Estimated by a model fitted to DFT

With surrogate r2SCAN+rVV10, we obtain for Pnma GdScO3(100) on I-42d ZnGeP2(110) a work of separation per unit area of 1.28 J m⁻².
Calculations on Fm-3m Fe3Si(110) on Pnma Sb2Se3(101) with surrogate r2SCAN+rVV10 (remark: this method failed a lab check: work of separation) yield a work of separation per unit area of 2.03 J m⁻².
With surrogate r2SCAN+rVV10, we obtain for the TbHg (111)/Tc (0001) interface a work of separation per unit area of 3.34 J m⁻².
Calculations on Re(0001) on ZrO2(210) (polar orthorhombic hafnia structure) with surrogate r2SCAN+rVV10 (remark: this method failed a lab check: a work of adhesion's change between two substrates) yield an interface separation energy of 1.78 J m⁻².
With surrogate r2SCAN+rVV10, we obtain for Pm-3m YAg(100) on P63/mcm Nb5N6(10-10) a work of separation per unit area of 4.66 J m⁻².
With surrogate r2SCAN+rVV10, we obtain for the CoSn$_2$ (101)/Hf$_2$Ge (101) interface a work of separation per unit area of 3.02 J m⁻².
Calculations on Pm-3n Nb3Au(100) on Cmcm YGe(001) with surrogate r2SCAN+rVV10 yield a work of separation per unit area of 2.97 J m⁻².
With surrogate r2SCAN+rVV10, we obtain for Na (110) on top of Ta-terminated TaN (10−11) (tungsten carbide structure) (remark: this method has passed no lab check, and failed one on pairs that react) an interface separation energy of 1.34 J m⁻².
Calculations on Sb (0001) on top of SrHfO$_3$ (001) (orthorhombic perovskite type) with surrogate r2SCAN+rVV10 (remark: this method failed a lab check: a work of adhesion's change between two substrates) yield an interface separation energy of 0.45 J m⁻².
With surrogate r2SCAN+rVV10, we obtain for Pbam Ti9Se2(010) on I4/mmm TiGa3(001) a work of separation per unit area of 2.44 J m⁻².
With surrogate r2SCAN+rVV10, we obtain for the Na (100)/Ta$_2$GaC (0001) interface a work of separation per unit area of 1.43 J m⁻².
Calculations on the FeNi$_3$ (111)/cubic La (111) interface with surrogate r2SCAN+rVV10 yield a work of separation per unit area of 3.5 J m⁻².
With surrogate r2SCAN+rVV10, we obtain for the Os (10-11)/PtSe$_2$ (0001) interface a work of separation per unit area of 2 J m⁻².
With surrogate r2SCAN+rVV10, we obtain for Pm-3m Ba3SnO(111) on F-43m CuBr(111)A (remark: this method failed a lab check: work of separation) a work of separation per unit area of 1.61 J m⁻².
With surrogate r2SCAN+rVV10, we obtain for the FePt (001)/CrB$_4$ (100) interface a work of separation per unit area of 6.54 J m⁻².
With surrogate r2SCAN+rVV10, we obtain for P63/mmc NiSb(10-10) on Cmcm CaAg(010) a work of separation per unit area of 1.83 J m⁻².